compound	space group	theory	estimated dE_g/d ln V [eV]
barium copper vanadium oxide (BaCu2V2O8)	I41cd, #110	ML-r²SCAN+U	0.58